Surrogate-model predictions

estimated r2SCAN+rVV10 run on HfN (100)/NaRhO2 (10-14) (remark: this method failed a lab check: work of separation) finished: work of separation = 3.36 J/m²
estimated r2SCAN+rVV10 run on Cmcm YSi(001) on I4/mmm NbGa3(001) finished: work of separation = 2.23 J/m²
estimated r2SCAN+rVV10 run on Fe2B (211)/BaAg2 (011) finished: work of separation = 1.66 J/m²
estimated r2SCAN+rVV10 run on ScSi (010)/Tm (0001) finished: work of separation = 2.27 J/m²
estimated r2SCAN+rVV10 run on ScB2 (10−11) (aluminium diboride structure)–Re (0001) interface (remark: this method has passed no lab check, and failed one on pairs that react) finished: work of separation = 3.89 J/m²
estimated r2SCAN+rVV10 run on ZrC (110) (rock salt structure)–Rh (001) interface (remark: this method has passed no lab check, and failed one on pairs that react) finished: work of separation = 5.16 J/m²
estimated r2SCAN+rVV10 run on Pnma Ir3Si4(100) on P4/mmm TiAl(101) finished: work of separation = 3.49 J/m²
estimated r2SCAN+rVV10 run on PaAs (100)/KLaTe2 (10-11) (remark: this method failed a lab check: work of separation) finished: work of separation = 0.42 J/m²
estimated r2SCAN+rVV10 run on TiB2 (10-12)/GaSb (100) (remark: this method failed a lab check: work of separation) finished: work of separation = 2.69 J/m²
estimated r2SCAN+rVV10 run on P63/mcm Y5Ge3(0001) on Fm-3m AcH2(111) finished: work of separation = 1.45 J/m²
estimated r2SCAN+rVV10 run on TiSi2 (010) [Cmcm]/Nb3S4 (10-10) finished: work of separation = 2 J/m²
estimated r2SCAN+rVV10 run on TiAl (110)/Ag3Sn (100) finished: work of separation = 2.35 J/m²
estimated r2SCAN+rVV10 run on TiSb2 (112)/Ti2AlC (0001) finished: work of separation = 3.37 J/m²
estimated r2SCAN+rVV10 run on TaSi2 (10-10)/LaH2 (110) finished: work of separation = 2.03 J/m²
estimated r2SCAN+rVV10 run on Pd (111)/BaF2 (111) (remark: this method failed a lab check: work of separation) finished: work of separation = 0.63 J/m²
estimated r2SCAN+rVV10 run on P-3m1 Co2AlSi2(01-11) on P-1 Nb2Se9(001) (remark: this method failed a lab check: work of separation) finished: work of separation = 1.21 J/m²
estimated r2SCAN+rVV10 run on P6/mmm NdGa2(0001) on P-3m1 SiTe2(0001) finished: work of separation = 2.04 J/m²
estimated r2SCAN+rVV10 run on LuNiSb (110)/GeSe (001) finished: work of separation = 1.19 J/m²
estimated r2SCAN+rVV10 run on BaZnO2 (01-12)/AlAs (110) finished: work of separation = 1.5 J/m²
estimated r2SCAN+rVV10 run on TiAl (101)/W5Si3 (100) finished: work of separation = 2.95 J/m²
estimated r2SCAN+rVV10 run on LiGa (100)/TiTc (100) finished: work of separation = 3.73 J/m²
estimated r2SCAN+rVV10 run on Ag (110)/HfRu (100) finished: work of separation = 3.06 J/m²
estimated r2SCAN+rVV10 run on Pnma IrGe(001) on Fm-3m CaSe(100) (remark: this method failed a lab check: work of separation) finished: work of separation = 0.77 J/m²
estimated r2SCAN+rVV10 run on Na (110)/Mg2Sn (111) (remark: this method failed a lab check: work of separation) finished: work of separation = 0.62 J/m²
estimated r2SCAN+rVV10 run on ScSe (100)/MoSi2 (001) finished: work of separation = 1.87 J/m²
estimated r2SCAN+rVV10 run on Sr2Ru3O10 (10-1)/Ca3Ti2O7 (100) (remark: this method failed a lab check: work of separation) finished: work of separation = 0.99 J/m²
estimated r2SCAN+rVV10 run on NdCd (111)/HoTl (110) finished: work of separation = 1.95 J/m²
estimated r2SCAN+rVV10 run on CsAuCl3 (001)/K2Se3 (010) finished: work of separation = 0.39 J/m²
estimated r2SCAN+rVV10 run on Fm-3m Au(110) on I41/amd CaCrO4(100) (remark: this method failed a lab check: work of separation) finished: work of separation = 0.65 J/m²
estimated r2SCAN+rVV10 run on Pm-3m TmTl(111) on Fd-3m Ge(111) (remark: this method failed a lab check: work of separation) finished: work of separation = 2.12 J/m²
estimated r2SCAN+rVV10 run on Pm-3m HoTl(100) on Fm-3m YB12(111) finished: work of separation = 3.92 J/m²
estimated r2SCAN+rVV10 run on Fm-3m HoTe(100) on P-62m CaAgAs(10-10) (remark: this method failed a lab check: work of separation) finished: work of separation = 1.29 J/m²